GaAsP (P fraction 0.75)/InAlAs (In fraction 0.4375) heterojunction, pseudomorphic on InP(110) by ML-HSE06 + SOC → predicted band gap of GaAs0.25P0.75 0.7 eV
In0.3125Ga0.6875As0.4375P0.5625/AlP on GaP(001) by ML-HSE06 + SOC → predicted band gap of In0.3125Ga0.6875As0.4375P0.5625 1.5 eV
MgSSe (Se fraction 0.125)/In0.875Ga0.125As0.5625P0.4375 heterojunction, pseudomorphic on Cd0.375Mg0.625S(001) by ML-HSE06 + SOC → predicted band gap of MgS0.875Se0.125 4.3 eV
GaAs/InAlP (In fraction 0.3125) heterojunction, pseudomorphic on In0.3125Ga0.6875As(001) by ML-HSE06 + SOC → predicted band gap of GaAs 0.9 eV
InAlP (In fraction 0.25)/Hg0.4375Zn0.25Mg0.3125S0.6875Te0.3125 heterojunction, pseudomorphic on GaAs(001) by ML-HSE06 + SOC → predicted band gap of In0.25Al0.75P 2.1 eV
Cd0.3125Mg0.6875S0.75Se0.1875Te0.0625/GaSb heterojunction, pseudomorphic on InP(001) by ML-HSE06 + SOC → predicted band gap of Cd0.3125Mg0.6875S0.75Se0.1875Te0.0625 2.8 eV
InAs/In0.6875Al0.3125P on GaAs(110) by ML-HSE06 + SOC → predicted band gap of InAs 0.32 eV
Zn0.125Cd0.6875Mg0.1875S/GaAs0.0625Sb0.9375 on InAs(001) by ML-HSE06 + SOC → predicted band gap of Zn0.125Cd0.6875Mg0.1875S 2.0 eV